Rough figures, taken from calculations and perturbed at random.

The approximate HSE data give the migration barrier (along [1 2 -1]) for Mnᵢ migration in rhombohedral lanthanum aluminum oxide (charge state 0, unpaired electrons: 1) as about 2.06 eV.
Evaluating the migration barrier (in all three dimensions) for carbon-vacancy-assisted migration of carbon-site nitrogen in diamond-cubic carbon (charge state -1, unpaired electrons: 2) (remark: If the spin changes on the way, to 0 unpaired electrons, the barrier in r2SCAN could be as low as 5.76 eV; If the spin changes on the way, to 0 unpaired electrons, the barrier in HSE06 could be as low as 6.05 eV, or lower if opposite spins part) with approximate r²SCAN gives 6.9 eV.
As for Pdᵢ migration in rhombohedral yttrium oxide fluoride (charge state 0), the migration barrier (within the (0 0 1) plane) with approximate r²SCAN comes out at 1.44 eV.
This section concerns oxygen-vacancy-assisted migration of oxygen-site fluorine in bixbyite indium sesquioxide (charge state +3) (remark: The guest and the vacancy have formal charges of one sign, so they may repel, and be kept together only by the definition), whose migration barrier (in all three dimensions) in approximate HSE is about 0.75 eV.
The approximate r²SCAN prediction for the migration barrier (along [0 0 1]) of Caᵢ migration in polar orthorhombic hafnium dioxide (charge state +2) (remark: r2SCAN's barrier changed by +0.47 eV from the smaller supercell to the larger, so it may not be converged in the cell's size) is about 2.14 eV.
Q: What is the approximate HSE migration barrier (within the (0 0 1) plane) for Auᵢ migration in wurtzite gallium(III) nitride (charge state +1)? A: 1.24 eV.
In the approximate r²SCAN description of Heᵢ migration in fcc nickel, the migration barrier (in all three dimensions) is about 0.23 eV.
With approximate HSE, the migration barrier (in all three dimensions) for Laᵢ migration in zinc blende ZnS (charge state +3) is about 0.9 eV.
For Feᵢ migration in rutile stannic oxide (charge state +2, unpaired electrons: 4) (remark: In r2SCAN, at the highest saddle, a mostly filled level lies 0.29 eV above the host's conduction edge, so with that method's gap the defect may not hold this charge there), we find the approximate r²SCAN migration barrier (along [0 0 1]) to be 0.5 eV.
The entry for Nᵢ migration in zinc blende gallium(III) phosphide (charge state 0, unpaired electrons: 1) records the approximate HSE migration barrier (in all three dimensions) as 1.48 eV.
We report the approximate r²SCAN migration barrier (in all three dimensions) for Agᵢ migration in zinc blende aluminium arsenide (charge state +1) as about 0.3 eV.
In approximate r²SCAN, the migration barrier (along [0 0 1]) associated with Cᵢ migration in β-trisilicon tetranitride (charge state -2) is 1.69 eV.
Here the migration barrier (along [0 1 0]) for Heᵢ migration in ordered crystalline indium gallium zinc oxide (charge state 0) is given by approximate HSE as 0.92 eV.
Question: For Sbᵢ migration in β-gallia (charge state +5) (remark: r2SCAN's barrier changed by +0.42 eV from the smaller supercell to the larger, so it may not be converged in the cell's size; In r2SCAN a form with the displaced host atom further from the guest, or the host further rearranged, lies up to 0.7 eV below the lowest compact form; The r2SCAN search in 90 sites also met a path whose top is at only about 1.3 eV), what is the migration barrier (along [0 0 1]) in approximate HSE? Answer: about 1.76 eV.
Within approximate r²SCAN, the migration barrier (in all three dimensions) for Cl migration by the interstitial mechanism in CdTe (F-43m, zinc-blende, charge +1) comes to about 0.5 eV.
For the migration barrier (within the (0 0 1) plane) for Nᵢ migration in bulk 2H-molybdenum(IV) sulfide (charge state 0, unpaired electrons: 1), the approximate r²SCAN value is 2.3 eV.
